Machine-learning estimates, not calculations

Calculations on the C-W pair (C$_{i}$–W$_{Hf}$) in m-hafnium dioxide with ML-DFT-HSE06 (remark: shallow levels aren't counted) yield a trap level E$_t$ − E$_v$ (1+/0) of 3.16 eV.
With ML-predicted DFT-HSE06, we obtain for Fe on B's site next to Mg on B's site in BN (F-43m) (remark: shallow levels aren't counted) a trap level E$_t$ − E$_v$ (2+/1+) of 0.07 eV.